Surrogate-model predictions

compound & theory & remark & work of separation [J/m²] \\
\hline
Im-3m W(110) on Fm-3m SrF2(111) & ML-r2SCAN+rVV10 & this method failed a lab check: work of separation & 0.6 \\
film of HoTl (111) on AuZn (100) & ML-r2SCAN+rVV10 & - & 2.6 \\
film of Ni2Si (101) on CrB (010) & ML-r2SCAN+rVV10 & - & 4.5 \\
Cd (0001)/InTaO4 (−111) interface & ML-r2SCAN+rVV10 & this method failed a lab check: a work of adhesion's change between two substrates & 0.6 \\
film of Co2MnSi (110) on MoO3 (100) & ML-r2SCAN+rVV10 & this method failed a lab check: work of separation & 1.3 \\
film of Zr5Ge3 (10-10) on fcc Co (100) & ML-r2SCAN+rVV10 & - & 4 \\
film of Mg4Ta2O9 (0001) on Li3As (10-10) & ML-r2SCAN+rVV10 & - & 1.1 \\
film of Pt2B (0001) on MgWO4 (010) & ML-r2SCAN+rVV10 & this method failed a lab check: work of separation & 0.6 \\